In place of calculations or measurements, all entries below give a machine-learned model's estimate of what the named method would yield. Some random noise has been added.

The ML-estimated r²SCAN functional places the interface segregation energy for substitutional tellurium at the interface between Bi and Ge(111) (remark: an idealized interface) at -1.78 eV.
Within ML-estimated r²SCAN, the solute segregation energy (energy with the dopant at its preferred interface site less that with it in the semiconductor) for interstitial chlorine at the amorphous Al₂Si₂O₇/Ge(001) interface (remark: an idealized interface; a learned potential made the glass) comes to -1.9 eV.
Evaluating the best-site segregation energy (interface minus semiconductor interior) for an interstitial hydrogen atom at the Si(001) face beneath a layer of Zr₅Ge₃ (Mn5Si3 type) (remark: an idealized interface) with ML-estimated r²SCAN gives about -1.32 eV.
As for ruthenium at an interstitial site at the interface between Cr₃Si and SiGe(001) (remark: an idealized interface), the interface segregation energy (lowest-energy interface site minus semiconductor bulk site) with ML-estimated r²SCAN comes out at about -2.9 eV.
The interface segregation energy (lowest-energy interface site minus semiconductor bulk site) for the zinc interstitial at the buried interface of Re (hcp)-covered Si(001) (remark: an idealized interface), according to ML-estimated r²SCAN, is -2.27 eV.
In this work, the interfacial segregation energy (energy at the preferred interface site, taking the semiconductor interior as zero) for interstitial hafnium at the interface of Si(110) with an overlayer of Nb (remark: an idealized interface) at the ML-estimated r²SCAN level is -2.5 eV.
The ML-estimated r²SCAN result for the solute segregation energy (energy with the dopant at its preferred interface site less that with it in the semiconductor) of iron at an interstitial site at the plane of contact between Y₅Ge₃ (Mn5Si3 type) and Si(111) (remark: an idealized interface) is -2.3 eV.
The entry for a single hafnium interstitial at the plane of contact between amorphous La₂O₃ and Si(001) (remark: an idealized interface; a learned potential made the glass) records the ML-estimated r²SCAN interfacial segregation energy as -1.5 eV.
Result for one manganese atom in an interstitial position at the boundary between SiGe(110) and a film of GdSi (FeB type) (remark: an idealized interface), ML-estimated r²SCAN level, best-site segregation energy: -3.9 eV.
The ML-estimated r²SCAN solute segregation energy (energy with the dopant at its preferred interface site less that with it in the semiconductor) for substitutional gallium on the Ge site placed at the amorphous Ga₂O₃-on-Ge(001) interface (remark: an idealized interface; a learned potential made the glass) is about -0.4 eV.
We consider zinc substituting for Ge at the interface of Ge(001) with an overlayer of V₃Si (A15) (remark: an idealized interface), for which the ML-estimated r²SCAN segregation energy per atom (most stable interface position minus a position inside the semiconductor) is about -0.91 eV.
Checked the ML-estimated r²SCAN minimum segregation energy (interface minus semiconductor interior, at the most favourable site) for interstitial hydrogen at the junction of Ga and Si(111) (remark: an idealized interface) and got -0.8 eV.
Entry for the PdGe/Si(001) heterointerface hosting a substitutional tin atom (remark: an idealized interface): ML-estimated r²SCAN interface segregation energy = -0.4 eV.
The ML-estimated r²SCAN prediction for the interfacial segregation energy of a single gold interstitial at the Si₃Ge(001) face beneath a layer of amorphous Ta₀.₈B₀.₂O₂.₃ (remark: an idealized interface; a learned potential made the glass) is -1.69 eV.
The ML-estimated r²SCAN functional places the interfacial dopant segregation energy for a substitutional magnesium atom at an interface site in the Sc₅Si₃ (Mn5Si3 type)/SiGe(001) stack (remark: an idealized interface) at about -1.84 eV.
The predicted segregation energy (best interface site versus semiconductor bulk, negative values favour pile-up) for a substitutional selenium atom at the boundary between Si(111) and a film of Ir (fcc) (remark: an idealized interface), using ML-estimated r²SCAN, is -1.9 eV.
Evaluating the dopant segregation energy for selenium substituting for Ge at an interface site in the YSi/Ge(001) stack (remark: an idealized interface) with ML-estimated r²SCAN gives about -3.0 eV.
Modelling an interface between ErS and Si(111) containing a single tantalum interstitial (remark: an idealized interface) with ML-estimated r²SCAN, one finds that the segregation energy (energy change on moving the dopant from inside the semiconductor to its most stable interface site) is -3.0 eV.
